Estimates from a network trained on simulations

Pnma germanium monosulfide (100)/P3̄m1 GST(0001) interface by ML-r2SCAN+rVV10 with HSE06 band edges → VBO (GeS relative to Ge₂Sb₂Te₅) -0.40 eV
Fd3̄m carbon(111)/F4̄3m gallium phosphide (110) interface, coincidence cell 2 by ML-r2SCAN+rVV10 with HSE06 band edges → VBO (C relative to GaP) -0.01 eV